Note: every value here is a machine-learned estimate of the named method's result; none was calculated or measured. Some random noise has been added.

If estimated r2SCAN is used for an interface holding F at a dose of 2.8e14 cm^-2 between Pd(001) and In2O3(110) (bixbyite structure) (remark: not checked against measurements), the resulting relaxed separation work (lower of the values for leaving the impurity on the film or on the substrate) is 1.2 J/m².
The segregation energy per dopant atom for the Sc_i defect at the Si(001) face beneath a layer of amorphous Al0.6Si0.4O1.7 (remark: an idealized interface; a learned potential made the glass), according to estimated r2SCAN, is -2.16 eV.
With estimated HSE06, the binding energy (drop in energy from two distant neutral defects to one neutral pair) for the first-neighbour pair formed by substitutional Cl on the O site and one Hf atom in place of a host Mg atom in MgO (Fm-3m) is about -0.9 eV.
For a system consisting of cuprite Cu2O with Bi on the O sublattice sitting right next to an extra Hf atom between lattice sites, the estimated HSE06 binding energy (energy released when two neutral defects form a neutral pair) is 1.06 eV.
The estimated HSE06 complex binding energy (sum of the two neutral formation energies minus that of the neutral pair) for the Ce monovacancy and substitutional Ca on the Ce site on neighbouring sites in fluorite CeO2 is -0.6 eV.
The short answer is that the estimated r2SCAN work of separation for Mg(0001) deposited over a sheet density of 9.5e14 H atoms per cm² on TiB(101) (FeB structure) (remark: not checked against measurements) is 1.29 J/m2.
According to estimated r2SCAN, the relaxed work of separation (cost per unit area of detaching the film, with the impurity on the more favourable face) for the Cr(110)/TiSi-ended Ti5Si3(10-11) (Mn5Si3 structure) boundary decorated with 9.8 atoms of Cl per square nanometre (remark: not checked against measurements) equals 0.76 J/m2.
For a system consisting of NbIr on SiGe(001) with Zn at a site normally held by Si at the interface (remark: an idealized interface), the estimated r2SCAN dopant segregation energy is about -1.2 eV.
The estimated HSE06 functional places the neutral complex binding energy for Si3N4 with La substituting for Si sitting right next to an interstitial Cr atom at about 6.5 eV.
For an extra vanadium atom between lattice sites adjacent to Na substituting for Ge in SiGe, ordered as zinc blende (the real alloy is random), we find the estimated HSE06 defect-pair binding energy (all species neutral, positive for attraction) to be about 2.5 eV.
As for interstitial Cl at the amorphous Y0.9Hf0.1O1.55/SiGe3(001) interface (remark: an idealized interface; a learned potential made the glass), the best-site segregation energy (interface minus semiconductor interior) with estimated r2SCAN comes out at -3.8 eV.
Estimated HSE06 puts the binding energy (neutral pair relative to its separate neutral parts, positive if bound) for a complex of the Co_Ga substitutional defect and substitutional F on the As site at nearest-neighbour separation in GaAs (F-43m) at about 0.7 eV.
Note on the 1NN complex of the Sr-on-Si substitution with Sr on the Si sublattice in Si (Fd-3m): binding energy (neutral pair relative to its separate neutral parts, positive if bound) with estimated HSE06 is 2.5 eV.
For the interface segregation energy (lowest-energy interface site minus semiconductor bulk site) of substitutional Al at an interface site in the AuZn (relaxed from COD 1510322)/Si(110) stack (remark: an idealized interface), estimated r2SCAN yields -1.1 eV.
For the pair binding energy (neutral charge states, negative if unbound) of the nearest-neighbour pair of interstitial B and the Br_Ge substitutional defect in SiGe, ordered as zinc blende (the real alloy is random), estimated HSE06 yields 3.7 eV.
In the case of ZrO2(101) (tetragonal zirconia structure) coated with Ni(001), with an amount of B equivalent to 0.33 ML at the boundary (remark: this method failed a lab check: a work of adhesion's change between two substrates), the relaxed separation work from estimated r2SCAN+rVV10 is about 1.7 J/m².
